Estimates, from a fitted model

Columns: ML-estimated electrical resistivity [μΩ cm]; ML-estimated total thermal conductivity [W/(m K)]; ML-estimated compression modulus [GPa]
HfSiO, 44 24 200